Estimates for ideal, clean interfaces

estimated r2SCAN+rVV10 gives P4mm BaTiO3(110) on Cmcm AgCuS(110) a work of separation per unit area of 0.68 J m-2.

estimated r2SCAN+rVV10 predicts that Im-3m Li(110) on I4/mmm TiGa3(001) has a work of separation per unit area of 2.02 J m-2.

estimated r2SCAN+rVV10 gives Pnma TaVO5 (100) on a Fm-3m CaS (100) substrate a work of separation per unit area of 0.29 J m-2.

estimated r2SCAN+rVV10 gives Ibam V6Si5 (010) on a R-3 CaMgC2O6 (10-14) substrate (remark: this method failed a lab check: work of separation) a work of separation per unit area of 1.13 J m-2.

estimated r2SCAN+rVV10 gives Pmmn Cu3Sn(100) on R-3 CrBr3(0001) (remark: this method failed a lab check: work of separation) a work of separation per unit area of 0.28 J m-2.

estimated r2SCAN+rVV10 gives Fm-3m NbN (100) on an I4/mmm VNi3 (001) substrate a work of separation per unit area of 3.16 J m-2.

estimated r2SCAN+rVV10 gives Pm-3m LaZn (110) on a P4_2/n Hf3Ge (100) substrate a work of separation per unit area of 2.68 J m-2.

estimated r2SCAN+rVV10 predicts that Fm-3m Pd (100) on a R-3 La4Ti3O12 (0001) substrate (remark: this method failed a lab check: work of separation) has a work of separation per unit area of 1.17 J m-2.

estimated r2SCAN+rVV10 predicts that Fm-3m ScB12(110) on Pm-3m VTc(110) has a work of separation per unit area of 5.46 J m-2.

estimated r2SCAN+rVV10 gives R-3m Ti8C5(01-15) on P63/mmc Re(10-10) a work of separation per unit area of 3.99 J m-2.

estimated r2SCAN+rVV10 predicts that Pm-3m TbMg (110) on a F-43m ZnS (110) substrate (remark: this method failed a lab check: work of separation) has a work of separation per unit area of 1.93 J m-2.

estimated r2SCAN+rVV10 predicts that I2_13 Hg3S2Cl2 (100) on a Fd-3m C (100) substrate has a work of separation per unit area of 1.37 J m-2.

estimated r2SCAN+rVV10 gives Pnma SrNbO3(010) on F-43m AlP(110) (remark: this method failed a lab check: work of separation) a work of separation per unit area of 1.33 J m-2.

estimated r2SCAN+rVV10 gives Pnma HfSi (210) on a Pmc2_1 InGaN2 (010) [wurtzite (10-10)] substrate (remark: this method failed a lab check: work of separation) a work of separation per unit area of 2.42 J m-2.

estimated r2SCAN+rVV10 gives R32 Ni3Se2(01-12) on P63/m Ti3Se4(11-20) a work of separation per unit area of 0.87 J m-2.

estimated r2SCAN+rVV10 predicts that Fm-3m LaH2 (111) on a Pnma Ru4Si3 (001) substrate has a work of separation per unit area of 2.45 J m-2.